Surrogate-model predictions

compound & space group & case & theory & remark & result \\
\hline
gallium(III) nitride & - & Lu–F complex (Lu$_\text{Ga}$–F$_\text{N}$) & ML-estimated HSE & - & binding energy (positive if they attract) (F_N(+2) + Lu_Ga(0) → F_N–Lu_Ga(+2)) 0.43 eV \\
α-quartz silicon dioxide & - & Cr–Mg complex (Cr$_\text{i}$–Mg$_\text{Si}$) & surrogate HSE & shallow levels aren't counted & transition level below conduction band (+1/0) 4.93 eV \\
silicon & - & diffusion of Si-site vanadium via Si vacancies, charge state +1 & surrogate r²SCAN & - & migration barrier 1.56 eV \\
zinc-blende SiGe & F-43m & Al on Si's site next to interstitial Mn, an ordered alloy & ML-predicted HSE & shallow levels aren't counted & transition level above valence band (+1/0) 0.57 eV \\
aluminum arsenide & - & H–vacancy complex (H$_\text{i}$–V$_\text{As}$) & estimated HSE & - & binding energy (positive if they attract) (between neutral defects) 2.81 eV \\
2H-tungsten diselenide & P6$_{3}$/mmc & Ni–Ga complex (Ni$_\text{i}$–Ga$_\text{Se}$) & estimated HSE & shallow levels aren't counted & transition level above valence band (+1/0) 0.29 eV \\
CuAu-I ordered InGaAs2 & P-4m2 & C on As's site next to Ta on In's site, an ordered alloy & estimated HSE & shallow levels aren't counted & transition level below conduction band (+1/0) 0.04 eV \\
ZrSiO4 & I41/amd & Te on O's site next to a vacancy of O & ML-HSE & - & binding energy (positive if they attract) (Fermi level at the valence band's top) -1.14 eV \\
c-boron nitride & - & Be–Ga complex (Be$_\text{i}$–Ga$_\text{B}$) & estimated HSE & shallow levels aren't counted & transition level above valence band (+2/+1) 3.32 eV \\
cubic scandia & - & Li–vacancy complex (Li$_\text{i}$–V$_\text{Sc}$) & surrogate HSE & - & binding energy (positive if they attract) (v_Sc(+1) + Li_i(+1) → v_Sc–Li_i(+2)) 1.19 eV \\
alpha-aluminum oxide & R-3c & O–B complex (O$_\text{i}$–B$_\text{Al}$) & ML-estimated HSE & shallow levels aren't counted & transition level above valence band (-2/-4) 7.69 eV \\
orthorhombic yttrium trifluoride & Pnma & Sc$_\text{i}$ migration, orthorhombic, charge state +3 & ML-estimated HSE & - & migration barrier 1.96 eV \\
indium(III) phosphide & - & Cl–C complex (Cl$_\text{P}$–C$_\text{In}$) & ML-HSE & - & binding energy (positive if they attract) (Fermi level at the valence band's top) 0.17 eV \\
wurtzite AlN & P63mc & C on N's site next to Mn on Al's site & surrogate HSE & - & binding energy (positive if they attract) (C_N(0) + Mn_Al(+1) → C_N–Mn_Al(+1)) 1.68 eV \\
zinc blende silicon carbide & - & S–N complex (S$_\text{C}$–N$_\text{C}$) & ML-HSE & - & binding energy (positive if they attract) (N_C(+1) + S_C(+2) → N_C–S_C(+3)) -0.94 eV \\
wurtzite beryllia & P6$_{3}$mc & complex formed by a vanadium interstitial and substitutional Ga on the Be site & surrogate HSE & - & binding energy (positive if they attract) (Ga_Be(+1) + vanadium_i(+2) → Ga_Be–vanadium_i(+3)) -1.35 eV \\
cubic nickel disilicide & Fm-3m & diffusion of Si-site S via Si vacancies, fluorite-type & ML-estimated r²SCAN & - & migration barrier 1.48 eV \\
ZrO2 & P21/c & N migration by the interstitial mechanism, monoclinic, charge -1 & ML-predicted r²SCAN & - & migration barrier 1.96 eV \\
cubic indium(III) oxide & Ia-3 & diffusion of O-site As via O vacancies, bixbyite, charge state -1 & ML-r²SCAN & - & migration barrier 2.96 eV \\
monoclinic hafnia & P2$_{1}$/c & Cu–F complex (Cu$_\text{i}$–F$_\text{O}$) & surrogate HSE & - & binding energy (positive if they attract) (Fermi level at mid-gap) -0.09 eV \\
monoclinic IGZO & P2/m & Ca$_\text{i}$ migration, ordered crystalline, charge state +2 & ML-predicted HSE & - & migration barrier 1.1 eV \\
monoclinic ordered Hf$_{0.5}$Zr$_{0.5}$O$_{2}$ & Pc & F–Ge complex (F$_\text{i}$–Ge$_\text{Zr}$), ordered arrangement of the alloy atoms & ML-estimated HSE & - & binding energy (positive if they attract) (Ge_Zr(-2) + F_i(-1) → Ge_Zr–F_i(-3)) 0.21 eV \\
cubic Y2O3 & Ia-3 & Mo on Y's site next to Zr on Y's site & ML-HSE & - & binding energy (positive if they attract) (Mo_Y(-1) + Zr_Y(-1) → Mo_Y–Zr_Y(-2)) 0.52 eV \\
cubic calcium fluoride & Fm-3m & interstitial vanadium diffusion, fluorite-type, charge state +1 & estimated r²SCAN & - & migration barrier 1.57 eV \\